Output of a DFT surrogate for materials that may not exist

ML-r2SCAN+rVV10 run on InSe(0001) [P63/mmc] covered by 3R-CuCrO2(1-102) finished: minimum distance across the interface d_min = 2.84 Å
ML-r2SCAN+rVV10 run on Pm-3m CsAu(110) on F-43m AlSb(111)A, fit 3 finished: minimum distance across the interface d_min = 2.54 Å